Learned estimates of DFT results for materials that may not exist (not calculations)

* PtS [P42/m], I on S's site: ML-HSE06 (remark: further charges may be stable) E(+/0) - E_VBM 1.2 eV
* ScAlTiO₅ [Pbca], Al antisite on the Sc site: ML-HSE06 (remark: further charges may be stable) E(+/0) - E_VBM 1.0 eV